Q: What does ML-HSE give for TiMn2Fe3(ZrO4)6 (P1)?
A: The estimated band gap E_g is 1.3 eV.

Task: estimate the ML-r²SCAN result for the (20-21) surface plane of SrNi2Ge (P63/mmc).
Answer: E_surf 1.2 J m-2